Estimates, from a fitted model

For each compound: ML-estimated static dielectric constant; ML-estimated volume per atom [Å³ per atom]; ML-estimated shear modulus [gigapascals]
GaGeNbO6, 21.2 10.81 90
LaNbSe6Sr2, 24.8 26.7 25
Ge2O5Zn, 10.0 10.79 69
CoO6TeW, 14.3 12.95 35
GaKO10SV2, 7.9 13.94 28
Rb0.99Li0.01Br, 4.81 40.6 6.5
Eu2HoNbO6, 23.7 14.02 66
Li0.624Na2.496PO4, 7.2 11.76 31